Predictions of a model fitted to DFT for known or invented materials:

According to ML-r2SCAN+rVV10, Pt(111) on CaTiO3(001) (orthorhombic perovskite structure) (remark: this method failed a lab check) has an interface separation energy of 1.09 J m⁻².
According to ML-r2SCAN+rVV10, a film of Ir(111) on NbB(111) (remark: this method failed a lab check) has an interface separation energy of 5.18 J m⁻².
At the ML-r2SCAN+rVV10 level, a film of Pd(001) on MgF₂(110) (remark: this method failed a lab check) shows an interface separation energy of 0.64 J m⁻².
According to ML-r2SCAN+rVV10, a film of Sn(100) on O-terminated PtCoO₂(0001) (remark: this method failed a lab check) has an interface separation energy of 2.40 J m⁻².
According to ML-r2SCAN+rVV10, Cr(110) on OsB2(110) (ruthenium diboride structure) (remark: this method failed a lab check) has an interface separation energy of 4.68 J m⁻².
At the ML-r2SCAN+rVV10 level, Cu(001) on AlF3(01−12) (rhombohedral trifluoride structure) (remark: this method failed a lab check) shows an interface separation energy of 0.43 J m⁻².
According to ML-r2SCAN+rVV10, a film of NiAl(110) on Nb-terminated NbB₂(0001) (remark: this method failed a lab check) has an interface separation energy of 4.38 J m⁻².
According to ML-r2SCAN+rVV10, a film of K(110) on C49-type TiSi₂(010) (remark: this method failed a lab check) has an interface separation energy of 0.94 J m⁻².
At the ML-r2SCAN+rVV10 level, a film of Ga(010) on TiO2-terminated BaTiO₃(001) (remark: this method failed a lab check) shows an interface separation energy of 1.03 J m⁻².
According to ML-r2SCAN+rVV10, a film of Ir(111) on N-terminated Ta₂N(1̄21̄1) (remark: this method failed a lab check) has an interface separation energy of 4.28 J m⁻².
At the ML-r2SCAN+rVV10 level, Ga(010) on HfN(001) (rock salt structure) (remark: this method failed a lab check) shows an interface separation energy of 2.11 J m⁻².
At the ML-r2SCAN+rVV10 level, Pb(001) on CdF2(111) (fluorite structure) (remark: this method failed a lab check) shows an interface separation energy of 0.44 J m⁻².
According to ML-r2SCAN+rVV10, a film of Pt₃Sn(111) on Sn-terminated SrSnO₃(010) (remark: this method failed a lab check) has an interface separation energy of 1.63 J m⁻².
According to ML-r2SCAN+rVV10, a film of Ag(001) on ZrSi₂(111) (remark: this method failed a lab check) has an interface separation energy of 1.86 J m⁻².
According to ML-r2SCAN+rVV10, Fe(110) on B-ended VB2(0001) (aluminium diboride structure) (remark: this method failed a lab check) has an interface separation energy of 5.05 J m⁻².
According to ML-r2SCAN+rVV10, a film of Ru(0001) on TiSi-terminated Ti₅Si₃(0001) (remark: this method failed a lab check) has an interface separation energy of 4.69 J m⁻².
According to ML-r2SCAN+rVV10, a film of CoAl(110) on rutile-type GeO₂(110) (remark: this method failed a lab check) has an interface separation energy of 1.58 J m⁻².
At the ML-r2SCAN+rVV10 level, a film of Zn(0001) on WSi₂(001) (remark: this method failed a lab check) shows an interface separation energy of 1.85 J m⁻².
At the ML-r2SCAN+rVV10 level, a film of Pd(001) on LaInO₃(001) (remark: this method failed a lab check) shows an interface separation energy of 1.73 J m⁻².
According to ML-r2SCAN+rVV10, a film of Mo(110) on NaF(110) (remark: this method failed a lab check) has an interface separation energy of 0.74 J m⁻².
At the ML-r2SCAN+rVV10 level, a film of Cd(0001) on LaGaO₃(120) (remark: this method failed a lab check) shows an interface separation energy of 0.62 J m⁻².
According to ML-r2SCAN+rVV10, a film of Ca(111) on C49-type TiSi₂(111) (remark: this method failed a lab check) has an interface separation energy of 2.00 J m⁻².
According to ML-r2SCAN+rVV10, a film of Ti(0001) on MgGa₂O₄(001) (remark: this method failed a lab check) has an interface separation energy of 2.60 J m⁻².
At the ML-r2SCAN+rVV10 level, a film of Cu(111) on Ti₂N(101) (remark: this method failed a lab check) shows an interface separation energy of 2.82 J m⁻².